Approximate values from a learned model for real and hypothetical materials (not simulated directly):

compound  functional  remark  estimated Tauc gap [eV]
melt-quenched amorphous Hf0.59Ta0.29W0.12O2.265  ML-r2SCAN with HSE06's shift  a learned potential made the glass; this method failed a lab check  4.3
amorphous Zr55Hf23Y22 oxynitride with 38% N  ML-r2SCAN with HSE06's shift  a learned potential made the glass; this method failed a lab check  3.3
melt-quenched amorphous S5Si95  ML-r2SCAN with HSE06's shift  a learned potential made the glass; this method failed a lab check  1.4
melt-quenched amorphous Al0.51Hf0.49O1.745  ML-r2SCAN with HSE06's shift  a learned potential made the glass; this method failed a lab check  5.7